Crystal, Method, Remark, EWF [eV]
MoHf gate on amorphous HfO2, ML-r²SCAN, a learned potential made the glass; this method failed a lab check, 3.59
MoTi on amorphous Al2O3, ML-r²SCAN, a learned potential made the glass; this method failed a lab check, 3.83
crystalline VSb gate on amorphous SiO2, ML-r²SCAN, a learned potential made the glass; this method failed a lab check, 4.36
crystalline Mo3ScN4 gate on amorphous HfO2, ML-r²SCAN, a learned potential made the glass; this method failed a lab check, 3.78
VTa gate on amorphous SiO2, ML-r²SCAN, a learned potential made the glass; this method failed a lab check, 4.00
largely disordered NiY gate on amorphous ZrO2, ML-r²SCAN, a learned potential made the glass; this method failed a lab check, 3.52
"ReTi gate on amorphous HfO2, interfacial oxygen 7 nm⁻²", ML-r²SCAN, a learned potential made the glass; this method failed a lab check, 4.02
"crystalline Ti3Zr gate on amorphous Al2O3, interfacial oxygen 7 nm⁻²", ML-r²SCAN, a learned potential made the glass; this method failed a lab check, 3.48